ML estimates:

Crystal	Symmetry	Theory	Result
YCs$_3$Se$_3$	P2$_1$3, #198	ML-r2SCAN	electronic permittivity by r2SCAN 3.70
Zr$_2$CsN$_3$	P6$_3$/mmc, #194	ML-r2SCAN	electronic permittivity 7.39
AlAgSiSe$_4$	P2$_1$, #4	ML-HSE06	electronic permittivity 5.70
CoCdPO$_5$	C2/m, #12	ML-HSE06	electronic permittivity 3.97
VAgB$_2$O$_6$	Cmc2$_1$, #36	ML-r2SCAN	electronic permittivity by r2SCAN 4.08
Sr2CuGe2O7	P-421m	ML-HSE06, on the structure from r²SCAN+U	electronic permittivity 3.01
Ag2BaSiSeS3	Cm	ML-HSE06	electronic permittivity 5.54
Sr2BeO3	Cmce	ML-r²SCAN and r²SCAN+rVV10	electronic permittivity 3.40
Y4Ru4O11	P1	ML-r2SCAN	electronic permittivity by r2SCAN 9.3
ordered Ba$_{0.2}$Sr$_{0.6}$Ca$_{0.2}$Te	Imm2, #44	ML-HSE06	electronic permittivity 5.42
RaAg2SiS4	I222	ML-r2SCAN	electronic permittivity by r2SCAN 5.45
Ru$_2$Ba$_3$O$_8$	C2/m, #12	ML-HSE06	electronic permittivity 4.72
Sr$_2$Ba$_3$C$_2$N$_6$	C2/c, #15	ML-r2SCAN	electronic permittivity 4.50
ScNb$_3$As$_6$O$_{24}$	R3, #146	ML-r2SCAN	electronic permittivity 3.46
Ba$_3$TeWO$_9$	P2$_1$/m, #11	ML-r2SCAN	electronic permittivity by r2SCAN 3.84
Zn$_2$MgSe$_3$	Cc, #9	ML-r2SCAN	electronic permittivity by r2SCAN 5.54
SnTe$_9$Pb$_8$	Fm$\bar{3}$m, #225	ML-HSE06, on the structure from r²SCAN+rVV10	electronic permittivity in HSE06 24.6
Ga$_2$SrTe$_4$	P4/nbm, #125	ML-HSE06	electronic permittivity 7.75
HgBiO$_2$Br	P2$_1$/m, #11	ML-r2SCAN	electronic permittivity 5.48
BaMgPt2O6	P-1	ML-r2SCAN	electronic permittivity by r2SCAN 4.75
ordered Rb$_{0.5}$K$_{0.5}$TaO$_3$	R3m, #160	ML-r2SCAN	electronic permittivity by r2SCAN 4.81
GaFeCsF$_6$	Imma, #74	ML-r²SCAN+U and HSE06	electronic permittivity 2.18
Er$_2$O$_6$S	C2/c, #15	ML-HSE06	electronic permittivity 3.37
Cr$_2$AgRb$_3$O$_8$	P$\bar{3}$m1, #164	ML-r2SCAN	electronic permittivity 3.26
Y2ZnTiO6	R3	ML-r2SCAN	electronic permittivity by r2SCAN 4.62
ZnSb4S7	P-3m1	ML-r2SCAN	electronic permittivity by r2SCAN 13.8
GaScTe$_3$	Ama2, #40	ML-r²SCAN and r²SCAN+rVV10	electronic permittivity 9.1
Co$_5$O$_6$	C2/m, #12	ML-r²SCAN+U and HSE06	electronic permittivity 6.10
YCuCaS$_3$	Cmcm, #63	ML-r2SCAN	electronic permittivity by r2SCAN 6.21
Be3Cd9Te4Se8	I422	ML-HSE06, on the structure from r²SCAN	electronic permittivity in HSE06 6.58
NbBaSbO$_6$	C2/c, #15	ML-r2SCAN	electronic permittivity by r2SCAN 3.68
NiAgP$_4$O$_{12}$	R$\bar{3}$, #148	ML-r2SCAN	electronic permittivity 4.12